## amorphous SiO2/HfO2 with an oxide layer of 50% Ga and 50% V
ML-r²SCAN results
remark: a learned potential made the glass; this method failed a lab check; the HfO2 is largely crystalline
ΔVt: -0.018 V

## amorphous SiO2/HfO2 stack with an oxide layer whose cations are 75% titanium and 25% barium
ML-r²SCAN results
remark: a learned potential made the glass; this method failed a lab check; the HfO2 is largely crystalline
ΔVt: -0.495 V

## amorphous SiO2/HfO2 with an oxide layer of 50% Sn and 50% V
ML-r²SCAN results
remark: a learned potential made the glass; this method failed a lab check; the HfO2 is largely crystalline
ΔVt: -0.144 V

## a-SiO2/a-HfO2 (Tb oxide layer, 3.6×10¹⁴ cations cm⁻²)
ML-r²SCAN results
remark: a learned potential made the glass; this method failed a lab check; the HfO2 is largely crystalline
ΔVt: -0.410 V